Machine-learning estimates, not calculations

With surrogate HSE06 hybrid DFT, we obtain for Co_i diffusion in ZnTe (F-43m) (zinc-blende, singly negative) a migration barrier of 0.57 eV. Calculations on S_i diffusion in AlAs (F-43m) (zinc-blende, net charge 0) with ML-estimated HSE06 hybrid DFT yield a migration barrier of 1.19 eV. Calculations on vacancy-mediated C diffusion on the Hf sublattice in HfO2 (P2_1/c) (monoclinic, net charge -4) with ML-estimated r2SCAN meta-GGA yield a migration barrier of 3.76 eV. Calculations on vacancy-mediated S diffusion on the O sublattice in ZrSiO4 (I4_1/amd) (zircon-type, net charge 0) with estimated HSE06 hybrid DFT yield a migration barrier of 4.17 eV.